ML-r²SCAN gives BaHfSb<sub>2</sub>O<sub>8</sub> (No. 12) an estimated band gap including spin-orbit coupling of 3.60 eV.

ML-r2SCAN+rVV10 predicts that PaRb<sub>3</sub>Te<sub>6</sub>Se<sub>16</sub> (No. 65) has an estimated minimum vertical gap between the valence and conduction bands of 0.97 eV.

ML-r²SCAN gives Ta<sub>4</sub>CS (No. 8) an imaginary part of the interband dielectric function at 5 eV of 11.2.

ML-r2SCAN+U+rVV10 shifted to the HSE06 gap predicts that Cu3MgBr8 (C2/m) has a direct-transition absorption coefficient α(589 nm) of 3.2 per μm.